{"formula": "La2O3-SiO2-Ta2O5 glass (molar ratio 60:33.3:6.7)", "xc": "ML-r2SCAN", "remark": "a learned potential made the glass", "predicted band gap including tail states [eV]": 4.15}
{"formula": "Al2O3-Ta2O5-SiO2 glass (molar ratio 45.8:41.1:13.1)", "xc": "ML-r2SCAN", "remark": "a learned potential made the glass", "predicted band gap including tail states [eV]": 3.79}